Approximate values: calculated results with some random noise added.

[approximate HSE06 hybrid DFT] The (+/0) defect level above the top of the valence band for a complex of calcium on the gallium site and cadmium on the gallium site in hexagonal GaN is 0.1 eV.
The approximate r2SCAN meta-GGA prediction for the (+/0) defect level above the top of the valence band of a complex of yttrium on the zirconium site and the oxygen vacancy in ordered Hf0.5Zr0.5O2 (Pc, ordered alloy phase) is about 3.11 eV.
Result for a complex of phosphorus on the silicon site and interstitial carbon in 4H-SiC, approximate r2SCAN meta-GGA level, (3+/2+) defect level above the top of the valence band: -0.25 eV.
The approximate HSE06 hybrid DFT value of the (+/0) defect level above the top of the valence band for a complex of a gallium antisite on the arsenic site and lithium in an interstitial position in zinc-blende GaAs is 0.71 eV.
Result for a complex of tantalum on the zirconium site and the zirconium vacancy in m-ZrO2 (remark: the host may rearrange around Ta_Zr–v_Zr(+1); the host may rearrange around Ta_Zr–v_Zr(0)), approximate r2SCAN meta-GGA level, (+/0) defect level above the top of the valence band: 0.9 eV.
With exchange and correlation described by approximate PBE0, the (+/0) defect level above the top of the valence band for a complex of iron on the gallium site and hafnium on the gallium site in beta-Ga2O3 is 3.93 eV.
The approximate r2SCAN meta-GGA data give the (8+/7+) defect level above the top of the valence band for C on O's site next to W on In's site in bixbyite In2O3 (Ia-3) (remark: the host may rearrange around C_O–W_In(+8); C_O–W_In(+8) may not be converged; C_O–W_In(+7) has rearranged away from the named sites; the host may rearrange around C_O–W_In(+7); C_O–W_In(+7) may not be converged; a level of C_O–W_In may be missing) as about -1.2 eV.
According to approximate HSE06 hybrid DFT, the acceptor ionization energy (0/−) for the antimony–vacancy pair in diamond cubic Si (Fd-3m) equals about 0.40 eV.
Q: What is the approximate HSE06 hybrid DFT (2+/0) defect level above the top of the valence band for a complex of silicon on the boron site and hydrogen in an interstitial position in hexagonal BN? A: about 0.91 eV.
Entry for a complex of fluorine on the oxygen site and a silicon antisite on the hafnium site in HfSiO4 (I4_1/amd): approximate r2SCAN meta-GGA acceptor ionization energy (0/−) = 4.15 eV.
[approximate r2SCAN meta-GGA] The (+/0) defect level above the top of the valence band for a complex of the hafnium vacancy and hydrogen in an interstitial position in ordered Hf0.5Zr0.5O2 (Pc, ordered alloy phase) (remark: the host may rearrange around v_Hf–H_i(+1); the host may rearrange around v_Hf–H_i(0)) is about 0.25 eV.
With the approximate PBE0 functional, the (+/0) defect level above the top of the valence band for a complex of nitrogen on the oxygen site and yttrium on the zirconium site in ordered Hf0.5Zr0.5O2 (Pc, ordered alloy phase) works out to about 2.41 eV.
Method: approximate HSE06 hybrid DFT; property: acceptor ionization energy (0/−); structure: a complex of nitrogen on the carbon site and the carbon vacancy in 3C-SiC (F-43m); value: about 2.19 eV.
Approximate r2SCAN meta-GGA puts the (2+/0) defect level above the top of the valence band for a complex of aluminum on the zinc site and hydrogen in an interstitial position in zinc-blende ZnS at about 0.6 eV.
The (2+/+) defect level above the top of the valence band that approximate PBE0 assigns to a complex of gallium on the zirconium site and silicon on the zirconium site in monoclinic ZrO2 (remark: the host may rearrange around Ga_Zr–Si_Zr(+1); the host may rearrange around Ga_Zr–Si_Zr(+2)) is 0.54 eV.
This section concerns a complex of hydrogen in an interstitial position and interstitial oxygen in m-HfO2, whose (+/−) defect level above the top of the valence band in approximate HSE06 hybrid DFT is 2.8 eV.
